Estimated by a model fitted to DFT

crystal  functional  remark  ideal work of separation (W_sep) [J m-2]
rhombohedral LaAlO3 (11-20) on top of cubic CdF2 (110)  ML-estimated r2SCAN+rVV10  -  1.82
cubic Cu (100) on top of hexagonal Nb5N6 (0001)  ML-estimated r2SCAN+rVV10  -  2.23
I4/mcm CuAl2(211) on R-3m CdCl2(0001)  ML-estimated r2SCAN+rVV10  this method failed a lab check: work of separation  0.27
cubic Na (110) on top of hexagonal Hf (10-11)  ML-estimated r2SCAN+rVV10  -  1.19
monoclinic TiS3 (10-1) on top of cubic Ge (111)  ML-estimated r2SCAN+rVV10  -  0.92
cubic YP (100) on top of tetragonal Ba2ZnN2 (001)  ML-estimated r2SCAN+rVV10  this method failed a lab check: work of separation  1.65
R-3m Ba3P2O8(01-15) on R-3m Ba3V2O8(01-15)  ML-estimated r2SCAN+rVV10  -  1.62
cubic KMgF3 (110) on top of cubic Mg2GeO4 (110)  ML-estimated r2SCAN+rVV10  -  2.28